Surrogate-model predictions

Within ML-r2SCAN+rVV10, HfTe$_{2}$(0001)/Nb$_{3}$Se$_{4}$(10$\bar{1}$0) is found to have an interface separation energy of 0.8 J m⁻².

Within ML-r2SCAN+rVV10, NdCd(111)/NaCl(110) (remark: this method failed a lab check: work of separation) is found to have an interface separation energy of 0.61 J m⁻².

Within ML-r2SCAN+rVV10, Pm-3m TmAu(111) on P4/mmm TaRu(110) is found to have an interface separation energy of 3.27 J m⁻².

HfSi$_{2}$(001)/CaCN$_{2}$(01$\bar{1}$2) was studied in ML-r2SCAN+rVV10 (remark: this method failed a lab check: work of separation), where its interface separation energy equals 0.9 J m⁻².